| crystal | space group | functional | hole effective mass [m₀] |
|---|---|---|---|
| AsHgMg31RhSe32 | Cc, no. 9 | ML-r²SCAN | 4.4 |
| In4S9Sb2 | P-3c1, no. 165 | ML-r²SCAN | 0.95 |